formula, symmetry, system, method, surface energy [J/m2]
monoclinic Fr₃LuI₆, C2, (001) slab, ML-r2SCAN+rVV10, 0.14